Estimated by a model fitted to DFT

## disilicon dinitride oxide in #36, Ca-F pair (Ca$_\text{Si}$–F$_\text{O}$)
ML-estimated HSE results
E$_{bind}$ (neutral pair from neutral constituents, > 0 is attractive): 5.4 eV